Estimates from a network trained on simulations for known or invented materials (not simulated directly)

## Be20Ge2Si18AsN39 (P1)
an ML model of an optimally tuned hybrid with spin-orbit coupling results
predicted band gap: 5.4 eV

## Pt2MnAl (C2/m)
ML-r2SCAN results
plasma frequency: 4.6 eV

## film of Ni3B(010) [Pnma] on BaTiO3(100) [P4mm]
ML-r2SCAN+rVV10 with HSE06 band edges results
remark: this method failed a lab check
electron barrier: 0.3 eV

## Ag3La3SnSe8 (R-3m)
ML-r2SCAN results
shear modulus: 15 GPa

## Bi2FePdO6 (P-1)
ML-r2SCANh results
static permittivity: 40

## CsGePS3 (P21/c)
ML-r2SCAN+rVV10 results
mean electron mass: 1.3 m_e

## CuGeF6 (P-1), neutral Ge vacancy, Ge-rich
ML-r2SCAN results
defect formation energy: 11.6 eV

## amorphous indium-lanthanum-sulfur (57 at.% In, 12 at.% La and 31 at.% S)
ML-r2SCAN+rVV10 results
remark: a learned potential made the glass
density: 5.8 g/cm³

## amorphous B83Fe17 at 3.061 g/cm³
ML-r2SCAN+rVV10 results
remark: a learned potential made the glass
formation energy: 0.3 eV/atom

## CdIn4As4S (R3m), O on As's site
ML-HSE06 results
remark: further charges may be stable
transition level above valence band (+1/0): 0.5 eV

## amorphous Zr57Ti30Mg7Hf6 oxide
ML-r2SCAN+rVV10 results
remark: a learned potential made the glass
formation energy: -3.5 eV/atom

## CaYRuH6 (F-43m)
ML-r2SCAN+rVV10 results
mean linear thermal expansion at 300 K: 15 ppm/K

## PdGa5/Si(001)
ML-r2SCAN with HSE06 band edges results
remark: this method failed a lab check
electron barrier: 0.6 eV

## HgCl2 (P42/mnm)
an ML model of an optimally tuned hybrid with spin-orbit coupling results
predicted band gap: 3.8 eV

## NaLa3Y3Al3Se14 (P1), (-111) slab
ML-r2SCAN+rVV10 results
surface energy: 0.7 J/m2

## Mg6ReAu (Pm-3), (210) slab
ML-r2SCAN+rVV10 results
work function: 3.7 eV

## Hf2TcO6 (P-31m)
ML-r2SCAN results
bulk modulus: 229 GPa

## BaCu2Sb2 (P4/nmm), neutral missing Sb atom, Sb-rich
ML-r2SCAN results
defect formation energy: 1.0 eV

## Sc6Pt5Ge (P2/m)
ML-r2SCAN results
plasma frequency: 4.5 eV

## Li2InHgF8 (C2/m)
ML-HSE06 results
predicted band gap: 1.8 eV

## HoAs(100) [Fm-3m] deposited on GeSe(100) [Pnma]
ML-r2SCAN+rVV10 results
remark: this method failed a lab check
work of separation: 0.6 J/m²

## MgTiO3 (R3c), (01-12) slab
ML-r2SCAN+U results
ionization energy: 6.9 eV

## Al0.9375Ga0.0625As0.5625P0.4375/In0.625Al0.25Ga0.125P on GaAs(001)
ML-HSE06 with spin–orbit coupling results
remark: this method failed a lab check
hole barrier from the first layer into the second: -0.1 eV

## Ba2SrV2O8 (R3m), (01-12) slab
ML-r2SCAN results
surface energy: 0.7 J/m2